C8H24CoN2Se10La4 (I-4)
functional: ML-r²SCAN+rVV10
CBM effective mass: 23 m_0

SrNiSiO₄ (No. 62), (100) surface
functional: ML-r²SCAN+U
ionisation energy: 5.0 eV

Ca4Ta6O19 (I23)
functional: ML-r2SCAN
r2SCAN electronic dielectric constant: 4.1

Sr2CaCr3B9 (I-4m2), (100) surface
functional: ML-r2SCAN
work function: 3.3 eV